Surrogate-model predictions for real and hypothetical materials (not simulated directly)

| Crystal | Space group | Method | Remark | Highest-frequency Γ mode without LO–TO splitting [cm^-1] |
|---|---|---|---|---|
| scheelite SmVO4 | - | ML-r2SCAN | without LO-TO splitting | 863 |
| Zr4SbAs2P | P-6m2 | ML-r2SCAN | without LO-TO splitting | 323 |
| DyMoSi4 | Pbam | ML-r2SCAN | without LO-TO splitting | 454 |
| SrZnBeO3 | Cc | ML-r2SCAN | without LO-TO splitting | 842 |
| NiMoO3 | P1 | ML-r²SCAN+U | without LO-TO splitting | 723 |
| Ra3AsPS4O4 | Cmc21 | ML-r2SCAN | without LO-TO splitting | 1036 |
| Pd4Nb2O9 | P63/m | ML-r²SCANh | without LO-TO splitting | 809 |
| YCrTeO6 | P-31c | ML-r²SCAN+U | without LO-TO splitting | 744 |
| CeTh2N4 | Pbam | ML-r²SCAN+rVV10 | without LO-TO splitting | 593 |
| LuO2 | P21 | ML-r²SCAN+rVV10 | without LO-TO splitting | 872 |
| RbNaLaTaO5 | P4/nmm | ML-r2SCAN | without LO-TO splitting | 818 |
| AgBF4 | Pnma | ML-r2SCAN | without LO-TO splitting | 1131 |
| BaMgZnN2 | P3m1 | ML-r2SCAN | without LO-TO splitting | 506 |
| BaGeNb2O8 | P-1 | ML-r2SCAN | without LO-TO splitting | 905 |
| Ag3O | P-31m | ML-r2SCAN | without LO-TO splitting | 377 |
| FeTiTaO6 | P312 | ML-HSE06 | without LO-TO splitting | 803 |
| Na2SrP4O12 | P4/nbm | ML-r2SCAN | without LO-TO splitting | 1278 |
| Ca2LaAgHf4O12 | P-62m | ML-r²SCANh | without LO-TO splitting | 785 |
| NaSr3SbO6 | R-3c | ML-r²SCANh | without LO-TO splitting | 646 |
| La2NSeF | C2/m | ML-r2SCAN | without LO-TO splitting | 518 |
| As2O5 | C2 | ML-r²SCANh | without LO-TO splitting | 995 |
| Ra2WO3F4 | R-3 | ML-r2SCAN | without LO-TO splitting | 886 |
| LaGa9N10 | Ama2 | ML-r2SCAN | without LO-TO splitting | 767 |
| NaBiTe2 | I41/amd | ML-r²SCAN+rVV10 | without LO-TO splitting | 148 |
| BiScSe3 | Pnma | ML-r²SCANh | without LO-TO splitting | 263 |
| CaV(AsO4)2 | C2/m | ML-r²SCAN+U | without LO-TO splitting | 955 |
| NaErW2O8 | P2/c | ML-r2SCAN | without LO-TO splitting | 945 |
| Sr3LaP3 | P213 | ML-r2SCAN | without LO-TO splitting | 263 |
| YMn3C13N20 | R3 | ML-r²SCANh | without LO-TO splitting | 2470 |
| MnSn9Mo2O24 | Pnma | ML-r2SCAN | without LO-TO splitting | 810 |
| Sr3Zn4P5Pd3Ru4 | P-3m1 | ML-r2SCAN | without LO-TO splitting | 373 |
| Sr2Co(SeO3)2Cl2 | P21/c | ML-r²SCAN+U | without LO-TO splitting | 832 |